# Values estimated by a neural network for known or invented materials (not simulated directly)

[ML-r2SCAN and r2SCAN+rVV10] orthorhombic Ag₂SrGeSe₄ in I222: birefringence = 0.318
[ML-r²SCAN] Ca7Ta8O27 in R3m: birefringence = 0.037
[ML-r2SCAN and HSE06] monoclinic Ba₂AgAl₂O₆ in C2/m: birefringence = 0.510
[ML-HSE06] Zn2NiF6 in R3: birefringence = 0.013
[ML-r2SCAN and r2SCAN+rVV10] cubic Sb₂SSe₄ in Fd3̄m: birefringence = 0.012
[ML-HSE06] orthorhombic GaSbO₃ in Pnma: birefringence = 0.098
[ML-HSE06] tetragonal V₃TaO₁₀ in P4̄m2: birefringence = 0.398
[ML-HSE06] rhombohedral NaGeBiO₄ in R3̄: birefringence = 0.122
[ML-r2SCAN and r2SCAN+rVV10] Zn2P2S6 in C2/m: birefringence = 0.511
[ML-r²SCAN] ZnRh2O4 in Fd-3m: birefringence = 0.000
[ML-HSE06] Mg3Hg2Au6Se14 in P212121: birefringence = 0.641
[ML-HSE06] triclinic SrB₄O₆Cl₂ in P1̄: birefringence = 0.088
[ML-r2SCAN and r2SCAN+rVV10] In3PS3 in Cm: birefringence = 0.068
[ML-r2SCANh, of the electrons alone, at long wavelengths] monoclinic TiLiOF₃ in P2₁: birefringence = 0.302
[ML-HSE06] hexagonal Ta₂WNiO₈ in P6₃/mcm: birefringence = 0.202
[ML-HSE06, on the structure from r2SCAN, of the electrons alone, at long wavelengths] Cr3VO6 in Cmc21: birefringence = 0.138
[ML-HSE06] Ba2PdCl4 in Pnma: birefringence = 0.097
[ML-r2SCAN and r2SCAN+rVV10] triclinic Cs₃SbO₃ in P1: birefringence = 0.056
[ML-r2SCANh, of the electrons alone, at long wavelengths] tetragonal ZnSc₄MgSe₈ in P4₂/mnm: birefringence = 0.025
[ML-r²SCAN] trigonal Ga₁₂SrF₁₂ in P31c: birefringence = 0.719
[ML-r²SCAN] trigonal K₃Nb₃O₁₂B₂ in P31m: birefringence = 0.053
[ML-r2SCAN, of the electrons alone, at long wavelengths] tetragonal Bi₂O₄ in I4₁/acd: birefringence = 0.071
[ML-HSE06] rhombohedral Ag₂CdCr₂CaLi₂O₁₀ in R3: birefringence = 0.057
[ML-HSE06] monoclinic Ga₄Ge₃S₉ in Pc: birefringence = 0.107